Rough figures, taken from calculations and perturbed at random

β-Ga2O3, 1NN complex of one Sn atom in place of a host Ga atom with S at a site normally held by O; approximate HSE06; binding energy with the Fermi level at the conduction band's bottom -0.17 eV